These calculated values have been blurred a little, so none is exact.

Here the lowest energy found at a separation of 4.28 Å relative to the nearest-neighbor pair (charge state 0) for the lanthanum-fluorine pair (La_Hf–F_O) in monoclinic hafnium dioxide (No. 14) is given by approximate r2SCAN meta-GGA as about 0.18 eV.
Q: What is the approximate r2SCAN meta-GGA 3D migration energy barrier E_m for v_Ag-mediated Ni_Ag diffusion in metallic silver? A: about 0.76 eV.
The approximate HSE06 hybrid DFT data give the metastable (-2/-3) level's depth below the conduction band minimum for the hydrogen-magnesium pair (H_i–Mg_Hf) in m-hafnium dioxide as about 2.1 eV.
In the approximate HSE06 hybrid DFT description of diffusion of interstitial platinum in hexagonal boron nitride (neutral charge state), the 2D migration barrier in the (0 0 1) plane is 0.6 eV.
Approximate r2SCAN meta-GGA predicts the metastable (+3/+2) level relative to the valence band maximum for N on O's site next to Nb on Hf's site in monoclinic HfO2 (P21/c) to be about 1.16 eV.
If you need the per-defect segregation energy for the Ir Σ13(134) GB with interstitial C (site 3), substitutional F (expanded site) and substitutional N (compressed site), approximate r2SCAN (Ansatz, on a learned potential's structure, mesh ang: 32) gives -0.92 eV.
The approximate r2SCAN meta-GGA activation barrier for 3D migration (upper bound) for Ga migration by the vacancy mechanism in Al2O3 (C2/m, θ-phase, on Al's site, paired with a vacancy of Al, charge -3) is about 3.5 eV.
For a TaN(11-20) [P-62m] contact on ScNiBi(100) (remark: this method failed a lab check: a barrier's change between two metals on one substrate), we find the approximate r2SCAN+rVV10 with HSE06 band edges Schottky barrier to the valence band to be about 0.12 eV.
Q: What is the approximate HSE06 hybrid DFT 2D migration barrier in the (0 0 1) plane for diffusion of interstitial chlorine in hexagonal boron nitride (1- charge state)? A: 0.1 eV.
In the approximate r2SCAN meta-GGA description of the hydrogen-boron pair (H_i–B_Si) in disilicon dinitride oxide (No. 36) (remark: B_Si–H_i(-2) is lower with its parts further apart), the metastable (-1/-2) level relative to the valence band maximum is 3.08 eV.
